Neural-network predictions for possibly hypothetical materials

[ML-r2SCAN+rVV10] amorphous Ge21S67Se12 (remark: a learned potential made the glass): Young's modulus E = 11.4 GPa
[ML-r2SCAN+rVV10] amorphous Se-As-Sn (17 at.% As and 17 at.% Sn, balance Se) (remark: a learned potential made the glass): Young's modulus E = 17.5 GPa
[ML-r2SCAN meta-GGA] amorphous W62Nb31Zr7 (remark: a learned potential made the glass; the modulus is about 15% above a fully relaxed glass's): Young's modulus E = 161 GPa
[ML-r2SCAN meta-GGA] amorphous Fe-Co-B-Zr (25 at.% Co, 10 at.% B and 8 at.% Zr, balance Fe) (remark: a learned potential made the glass; the modulus is about 15% above a fully relaxed glass's): Young's modulus E = 147 GPa
[ML-r2SCAN meta-GGA] amorphous Fe64B26W10 (remark: a learned potential made the glass; the modulus is about 15% above a fully relaxed glass's): Young's modulus E = 198 GPa
[ML-r2SCAN+rVV10] amorphous Si93P7 oxide (remark: a learned potential made the glass): Young's modulus E = 65 GPa
[ML-r2SCAN+rVV10] amorphous Ge3Se2 (remark: a learned potential made the glass): Young's modulus E = 41.9 GPa
[ML-r2SCAN+rVV10] amorphous N-B (45 at.% B, balance N, 2.151 g/cc) (remark: a learned potential made the glass): Young's modulus E = 175 GPa